Machine-learning estimates, not calculations

Fm-3m Ag(100) on P-421m BaTe3(100)
functional: ML-predicted r²SCAN+rVV10
remark: this method failed a lab check: work of separation
work of separation: 1.12 J/m²

K(110)/ZrSi₂(021)
functional: ML-predicted r²SCAN+rVV10
work of separation: 1 J/m²

Cu₂SnS₃(010)/Sr₂B₂O₅(001)
functional: ML-predicted r²SCAN+rVV10
work of separation: 1.05 J/m²

Fm-3m Au(111) on P4bm Ba2TiSi2O8(110)
functional: ML-predicted r²SCAN+rVV10
remark: this method failed a lab check: work of separation
work of separation: 1.07 J/m²

Nb₂AlC(0001)/Pd₇Se₄(110)
functional: ML-predicted r²SCAN+rVV10
work of separation: 4.17 J/m²

Cu₃Au(110)/MgF₂(110)
functional: ML-predicted r²SCAN+rVV10
remark: this method failed a lab check: work of separation
work of separation: 0.58 J/m²

Sr(001) on Li-ended LiAlO2(101) (γ-LiAlO2 structure)
functional: ML-predicted r²SCAN+rVV10
remark: this method failed a lab check: a work of adhesion's change between two substrates
work of separation: 0.71 J/m²

PtCoO₂(01-12)/Fe₂B(101)
functional: ML-predicted r²SCAN+rVV10
work of separation: 3.06 J/m²

HfS₃(001)/Ag₃PO₄(110)
functional: ML-predicted r²SCAN+rVV10
work of separation: 0.55 J/m²

ZrTe₂(0001)/Rb₂PtCl₆(111)
functional: ML-predicted r²SCAN+rVV10
remark: this method failed a lab check: work of separation
work of separation: 0.24 J/m²

Ni₃P(101)/ThSe₂(001)
functional: ML-predicted r²SCAN+rVV10
remark: this method failed a lab check: work of separation
work of separation: 1.58 J/m²

Co₂B(211)/YbHg(100)
functional: ML-predicted r²SCAN+rVV10
work of separation: 3.21 J/m²

F-43m Li2AgSb(110) on Pnma LaRhO3(001)
functional: ML-predicted r²SCAN+rVV10
work of separation: 1.68 J/m²

Bi(01-12)/MnIr(101)
functional: ML-predicted r²SCAN+rVV10
work of separation: 1.98 J/m²

Mo₂C(111)/Fe(110)
functional: ML-predicted r²SCAN+rVV10
work of separation: 4 J/m²

F-43m AlSb(110) on Pm-3m RbCaF3(110)
functional: ML-predicted r²SCAN+rVV10
work of separation: 1.13 J/m²

Y(0001) on a BaF₂(111) (fluorite type) substrate
functional: ML-predicted r²SCAN+rVV10
remark: this method failed a lab check: a work of adhesion's change between two substrates
work of separation: 0.85 J/m²

Cr₃C₂(001)/Ru₂B₃(10-10)
functional: ML-predicted r²SCAN+rVV10
work of separation: 5.19 J/m²

R-3 MgPdF6(01-12) on P4/nmm SrTiN2(001)
functional: ML-predicted r²SCAN+rVV10
work of separation: 2.1 J/m²

Pt(111) on a TaN-terminated TaN(0001) (ε-TaN structure) substrate
functional: ML-predicted r²SCAN+rVV10
remark: this method has passed no lab check, and failed one on pairs that react
work of separation: 2.58 J/m²

CoGe₂(201)/RbAu(110)
functional: ML-predicted r²SCAN+rVV10
remark: this method failed a lab check: work of separation
work of separation: 0.93 J/m²

WSi₂(001)/Ca₂SnO₄(010)
functional: ML-predicted r²SCAN+rVV10
remark: this method failed a lab check: work of separation
work of separation: 2.67 J/m²

Pm-3m ThRh3(100) on Fd-3m MgCu2(111)
functional: ML-predicted r²SCAN+rVV10
work of separation: 3.89 J/m²

R-3m Sb(0001) on Pm-3m TbHg(110)
functional: ML-predicted r²SCAN+rVV10
work of separation: 1.3 J/m²